amorphous Tm0.5Mg0.5O0.91N0.23/monolayer WSe2 by ML-r2SCAN with hybrid band edges (remark: a learned potential made the glass; this method failed a lab check; 4f levels left out) => conduction band offset (Tm0.5Mg0.5O0.91N0.23 minus WSe2) 2.24 eV
amorphous Zn71La24B5 oxide by ML-DFT-r2SCAN (remark: a learned potential made the glass) => static dielectric constant ε0 16.1
BaDy4Sn3TeO15 [R3] by ML-r2SCANh (remark: 4f levels left out) => predicted Eg 3.32 eV
Al0.67Ge0.33O1.665 glass by ML-r2SCAN+rVV10 (remark: a learned potential made the glass) => E 130 GPa
Mo3S7Br4 [R-3m] by ML-rev-vdW-DF2 => predicted Eg 1.65 eV
cubic TaCrReBe [F-43m], (111) surface plane by ML-DFT-r2SCAN => surface energy σ 2.62 J m-2
tetragonal Ru2As [P4/nmm], (110) surface plane by ML-DFT-r2SCAN => surface energy σ 1.45 J m-2
tetragonal BaRhLi3 [I4mm], (110) surface plane by ML-DFT-r2SCAN => work function 2.55 eV
tetragonal SrVFeO6 [I-4m2] by ML-DFT-r2SCAN (remark: without LO-TO splitting) => highest optical phonon frequency at Γ 885 cm⁻¹
monoclinic ordered LaMg1.5Zn0.5AlO5 [P21/c], temp. 300 K by ML-DFT-r2SCAN => κ_lat without phonon-isotope scattering 2.44 W m⁻¹ K⁻¹
Mo2N(001) deposited on hexagonal C(0001) by ML-r2SCAN+rVV10 (remark: this method failed a lab check) => work per unit area to separate the interface into two free surfaces 0.89 J m-2
tetragonal Ta2MoRh [P4/mmm], pair of Mo_Rh and Rh_Mo antisite defects, charge: 0 by ML-DFT-r2SCAN => formation energy of a close antisite pair 0.50 eV